# Output of a DFT surrogate for real and hypothetical materials (not calculations)

Sr8Ga2Ge2Rh (space group P-1)
functional: ML-r²SCAN
E_coh: 2.98 eV/atom

InGa2N3 (space group Cc)
functional: ML-r²SCAN
E_coh: 4.18 eV/atom

KZr(CO3)(PO4) (space group P2_1)
functional: ML-r²SCAN
E_coh: 5.96 eV/atom

Zr19Sn2C17 (space group P3)
functional: ML-r²SCAN
E_coh: 7.36 eV/atom

CsNa(SH)2 (space group I4/m)
functional: ML-r²SCAN
E_coh: 2.91 eV/atom

Ba6Te3SeS2 (space group C2/m)
functional: ML-r²SCAN
E_coh: 4.53 eV/atom

V6Ag3Sn3Rh2 (space group Fmmm)
functional: ML-r²SCAN
E_coh: 4.20 eV/atom

Sr3Zr2Mn3SiAs6 (space group P1)
functional: ML-r²SCAN
E_coh: 4.23 eV/atom

Bi4MnS7 (space group C2/m)
functional: ML-r2SCAN+rVV10
E_coh: 3.46 eV/atom

Rb2ZrAs2 (space group Pbcn)
functional: ML-r²SCAN
E_coh: 3.43 eV/atom

NaTl2ScF6 (space group Fm-3m)
functional: ML-r²SCAN
E_coh: 4.55 eV/atom

Li4Cd3Ag4HgCl16 (space group Pm)
functional: ML-r²SCAN
E_coh: 2.79 eV/atom

Zn2CdSe3 (space group Cc)
functional: ML-r²SCAN
E_coh: 2.73 eV/atom

Ce16Fe21Ge8Os3 (space group P2/m)
functional: ML-r²SCAN
E_coh: 4.81 eV/atom

SrIn2TiN4 (space group R3m)
functional: ML-r²SCAN
E_coh: 4.49 eV/atom

Sc12Ir3Pt4Rh2 (space group R3m)
functional: ML-r²SCAN
E_coh: 6.00 eV/atom